These calculated values have been blurred a little, so none is exact.

If approximate r2SCAN+rVV10 with HSE06 band edges is used for monolayer W0.25Mo0.75S2 stacked on monolayer MoSi2N4 (remark: this method failed a lab check: barrier for holes), the resulting barrier height for holes going from the bottom layer to the top layer is about 0.10 eV.
As for monolayer W0.25Mo0.75S2 stacked on monolayer MoTeSe (remark: this method failed a lab check: barrier for holes), the barrier height for holes going from the bottom layer to the top layer with approximate r2SCAN+rVV10 with HSE06 band edges comes out at 0.8 eV.
For a system consisting of monolayer PbO stacked on monolayer HfS3 (remark: this method failed a lab check: barrier for holes), the approximate r2SCAN+rVV10 with HSE06 band edges barrier height for holes going from the bottom layer to the top layer is about -0.84 eV.
For the barrier height for holes going from the bottom layer to the top layer of Mo0.5W0.5S2 on HfSSe (remark: this method failed a lab check: barrier for holes), approximate r2SCAN+rVV10 with HSE06 band edges yields -0.4 eV.
The table lists the approximate r2SCAN+rVV10 with HSE06 band edges barrier height for holes going from the bottom layer to the top layer for monolayer MgAl2Se4 stacked on monolayer HfNI (remark: this method failed a lab check: barrier for holes) as 0.1 eV.
The approximate r2SCAN+rVV10 with HSE06 band edges result for the barrier height for holes going from the bottom layer to the top layer of monolayer BiOCl stacked on monolayer Cu2WS4 (remark: this method failed a lab check: barrier for holes) is about 2.1 eV.
The entry for monolayer SnS2 stacked on monolayer BiTeBr (remark: this method failed a lab check: barrier for holes) records the approximate r2SCAN+rVV10 with HSE06 band edges barrier height for holes going from the bottom layer to the top layer as 0.8 eV.
Note that the approximate r2SCAN+rVV10 with HSE06 band edges barrier height for holes going from the bottom layer to the top layer for monolayer In2Se3-tet stacked on monolayer Bi2Se3 (remark: unreliable, as it has next to no gap; this method failed a lab check: barrier for holes) is -0.1 eV.
System: Mg(OH)2 on ZrSSe (remark: unreliable, as it has next to no gap; this method failed a lab check: barrier for holes); functional: approximate r2SCAN+rVV10 with HSE06 band edges; barrier height for holes going from the bottom layer to the top layer: about -0.27 eV.
Next is monolayer PtSSe stacked on monolayer MoSTe (remark: this method failed a lab check: barrier for holes), where approximate r2SCAN+rVV10 with HSE06 band edges puts the barrier height for holes going from the bottom layer to the top layer at about 1.25 eV.
With exchange and correlation described by approximate r2SCAN+rVV10 with HSE06 band edges, the barrier height for holes going from the bottom layer to the top layer for BiOCl on GeSe (remark: this method failed a lab check: barrier for holes) is 3.57 eV.
Applied to monolayer PtTeS stacked on monolayer phosphorene (remark: unreliable, as it has next to no gap; this method failed a lab check: barrier for holes), approximate r2SCAN+rVV10 with HSE06 band edges gives the barrier height for holes going from the bottom layer to the top layer as about 0.70 eV.
The approximate r2SCAN+rVV10 with HSE06 band edges barrier height for holes going from the bottom layer to the top layer for monolayer MoSeS stacked on monolayer MoTeSe (remark: this method failed a lab check: barrier for holes) is 0.4 eV.
Here the barrier height for holes going from the bottom layer to the top layer for monolayer BiOCl stacked on monolayer HfSe3 (remark: this method failed a lab check: barrier for holes) is given by approximate r2SCAN+rVV10 with HSE06 band edges as about 2.6 eV.
The approximate r2SCAN+rVV10 with HSE06 band edges barrier height for holes going from the bottom layer to the top layer for monolayer MoS2 stacked on monolayer MoTe2 (remark: this method failed a lab check: barrier for holes) is 1.19 eV.
